These calculated values have been blurred a little, so none is exact

magnesium oxide MgO, Mg-vacancy-assisted migration of Mg-site Sc, q = -1 / approximate r2SCAN / migration barrier (in all three dimensions) 3.2 eV